These calculated values have been blurred a little, so none is exact

At the approximate HSE06 level, a calcium-for-hafnium substitution paired with an interstitial fluorine atom in m-HfO2 (remark: Ca_Hf–F_i(-1) can rearrange into a lower defect; the host may rearrange around Ca_Hf–F_i(-1); Ca_Hf–F_i can rearrange into a lower defect; the host may rearrange around Ca_Hf(0); the host may rearrange around F_i(0); F_i can rearrange into a lower defect) shows a complex binding energy (neutral pair from neutral constituents, > 0 is attractive) of 0.63 eV.